Surrogate-model predictions

Im-3m Nb(111) on Pm-3m Ba3SnO(100)
functional: surrogate r2SCAN+rVV10
work of separation: 2.03 J/m²

La(001) on B-ended HfB2(0001) (aluminium diboride structure)
functional: surrogate r2SCAN+rVV10
remark: this method has passed no lab check, and failed one on pairs that react
work of separation: 4.41 J/m²

P63/mmc Tc(0001)/Im-3m Na(111) stack
functional: surrogate r2SCAN+rVV10
work of separation: 1.51 J/m²

P63/mmc Ti3Al(0001) on P42/n Nb3Si(110)
functional: surrogate r2SCAN+rVV10
work of separation: 4.35 J/m²

I4/mcm Ta2Ni(110) on Pm-3m RbCaF3(110)
functional: surrogate r2SCAN+rVV10
remark: this method failed a lab check: work of separation
work of separation: 1.25 J/m²

Fm-3m Co2MnAl(100)/P63/mmc Hf(10-10) stack
functional: surrogate r2SCAN+rVV10
work of separation: 4.42 J/m²

C2/c CaAl4O7(100) on P312 SrGeTeO6(11-20)
functional: surrogate r2SCAN+rVV10
work of separation: 1.74 J/m²

CuAu(101) on YTaO4(−111) (M′-fergusonite structure)
functional: surrogate r2SCAN+rVV10
remark: this method failed a lab check: a work of adhesion's change between two substrates
work of separation: 0.76 J/m²

Cmcm CrB(111)/Pna21 MgSiN2(100) stack
functional: surrogate r2SCAN+rVV10
remark: this method failed a lab check: work of separation
work of separation: 2.49 J/m²

Pm-3m ScAl3(111)/R-3 CaPtF6(01-12) stack
functional: surrogate r2SCAN+rVV10
remark: this method failed a lab check: work of separation
work of separation: 3.52 J/m²

Pm-3m NdCd(111)/Fm-3m CoSi2(110) stack
functional: surrogate r2SCAN+rVV10
work of separation: 2.87 J/m²

Pm-3m TaIr3(111)/I-42d CuBSe2(103) stack
functional: surrogate r2SCAN+rVV10
remark: this method failed a lab check: work of separation
work of separation: 1.78 J/m²

Pm-3m CoGa(110)/C2/m TiO(001) stack
functional: surrogate r2SCAN+rVV10
work of separation: 2.41 J/m²

Fd-3m LaRh2(111) on P21/c MoO2(010)
functional: surrogate r2SCAN+rVV10
work of separation: 2.35 J/m²

I4/mmm Sr2ZnN2(001)/I41/a CaZnF4(112) stack
functional: surrogate r2SCAN+rVV10
work of separation: 0.7 J/m²

I41/amd Sn(110)/R-3c InF3(10-14) stack
functional: surrogate r2SCAN+rVV10
remark: this method failed a lab check: work of separation
work of separation: 1.01 J/m²

P212121 BaSiO3(001) on Fm-3m GeTe(110)
functional: surrogate r2SCAN+rVV10
work of separation: 0.44 J/m²

Ta(110) on HfN(001) (rock salt structure)
functional: surrogate r2SCAN+rVV10
remark: this method has passed no lab check, and failed one on pairs that react
work of separation: 3.58 J/m²

P21212 Pd7Se4(110)/R-3 Ba2BiSbO6(10-11) stack
functional: surrogate r2SCAN+rVV10
remark: this method failed a lab check: work of separation
work of separation: 0.96 J/m²

Fm-3m NbN(100)/Fd-3m LaMg2(111) stack
functional: surrogate r2SCAN+rVV10
work of separation: 2.01 J/m²

Pm-3m LuMg(100)/Fm-3m BaF2(111) stack
functional: surrogate r2SCAN+rVV10
remark: this method failed a lab check: work of separation
work of separation: 1.13 J/m²

P63mc ZnO(11-20)/P63/mmc WSe2(0001) stack
functional: surrogate r2SCAN+rVV10
work of separation: 0.44 J/m²

Cd(0001) on W2C(111) (ζ-Fe2N structure)
functional: surrogate r2SCAN+rVV10
remark: this method has passed no lab check, and failed one on pairs that react
work of separation: 2.24 J/m²

Pm-3m YbIn(110)/Pbcn CaNb2O6(100) stack
functional: surrogate r2SCAN+rVV10
remark: this method failed a lab check: work of separation
work of separation: 1.75 J/m²